Estimates for ideal, clean interfaces

Compound, Method, Work of separation [J/m²]
P4/mcc TaTe4(100) on Pm-3m TiRe(100), ML-estimated r2SCAN+rVV10, 2.7